Surrogate-model predictions

| compound | functional | remark | work of separation (WoS) [J/m2] |
|---|---|---|---|
| Mg2GeO4(110) covered by Ni3S2(01-12) | ML-predicted r2SCAN+rVV10 | this method failed a lab check: work of separation | 1.7 |
| Pbam Y4C5(010) on P63/mcm Ti5Si3(0001) | ML-predicted r2SCAN+rVV10 | - | 3.9 |
| perovskite CaSnO3(010) covered by Y2BiO2(001) | ML-predicted r2SCAN+rVV10 | this method failed a lab check: work of separation | 3.3 |
| NdZn(110) covered by Ga(111) | ML-predicted r2SCAN+rVV10 | - | 2.2 |